Approximate values from a learned model for possibly hypothetical materials:

ML-r2SCAN, quasi-harmonic to first order gives Hf9Al27Ni8 [Cmce] a r²SCAN orientation-averaged coefficient of linear thermal expansion at 300 K of 10 ppm/K.

ML-r2SCAN gives orthorhombic Mn$_3$C$_4$ [Immm] an average linear thermal expansivity at T = 300 K of 8 ppm/K.

ML-r2SCAN predicts that YMg2Ti6Zn3Au2 [P3m1] has an average linear thermal expansivity at T = 300 K of 11 ppm/K.

ML-r2SCAN predicts that orthorhombic Ta$_2$CdP$_4$O$_{16}$ [Pbcn] has an average linear thermal expansivity at T = 300 K of 4 ppm/K.